Surrogate-model predictions

compound  functional  work of separation W_sep [J/m²]
Nb2C(100) [Pnma]/V3B4(001) [Immm] interface  surrogate r2SCAN+rVV10  4.8